Machine-learning estimates for possibly hypothetical materials (not first-principles results):

Crystal	Space group	System	Method	Remark	Result
amorphous Sr37Ga22Mg21Y20 oxide	-	-	ML-r²SCAN	a learned potential made the glass	energy of formation (E_form) -2.92 eV atom⁻¹
Cu2As3	P63/mmc	(10-10) surface	ML-BEEF-vdW, on RPBE's structures	-	N adsorption energy (BEEF-vdW) 1.56 eV
ThO₂(110) (fluorite structure)–Au(111) interface	-	-	ML-r²SCAN+rVV10	this method failed a lab check	ideal work of separation (W_sep) 0.81 J/m2
Si₀.₈₂Ti₀.₁₁Y₀.₀₇Ox glass	-	-	ML-r²SCAN with HSE06's shift	a learned potential made the glass; this method failed a lab check	estimated optical gap E_opt from Tauc extrapolation 4.88 eV
ScLu₄Gd₃H₈O₈	P-4m2, no. 115	-	ML-r²SCAN	-	estimated VBM–CBM gap 3.15 eV
NiGe₃	P6₃/mmc, no. 194	-	ML-r²SCAN	-	estimated VBM–CBM gap 0.00 eV
Sb₈Se₃SO₈	Pm-3m, no. 221	-	ML-HSE06	-	electronic dielectric constant 9.7
LuNaO₂	R-3m, no. 166	chlorine at the oxygen position	ML-r²SCAN with HSE06 band edges	further charges may be stable	ε(+1/0) − E_v 5.53 eV
SbSn₄	P6/mmm, no. 191	(10-11) surface plane	ML-r²SCAN	-	E_vac − E_F 4.28 eV
Co₄V	I4/m, no. 87	-	ML-r²SCAN	-	estimated VBM–CBM gap 0.00 eV
MnBaO₂	Pna2₁, no. 33	barium vacancy diffusion, ion charge: 2, path: the easiest	ML-HSE06 on a learned potential's paths	-	migration energy 0.96 eV
ZnCuNi₆	P-6m2, no. 187	nickel vacancy diffusion, path: the easiest	ML-r²SCAN on a learned potential's paths	-	migration energy 0.99 eV
C₁₂H₆O₂S₂	P2₁/c, no. 14	(11-3) surface plane	ML-RPBE	-	RPBE ΔE_ads(*Cl) 0.06 eV
ScIr/SiGe(001)	-	-	ML-r²SCAN	-	interfacial energy 0.61 J/m2
TaRuSb	F-43m	-	ML-r²SCAN+rVV10	-	isotope-pure κ_ph at room temperature, averaged over directions (BTE, r2SCAN) 24.6 W/mK
TbLiO₂	Pnma, no. 62	-	ML-HSE06	-	electronic dielectric constant 3.42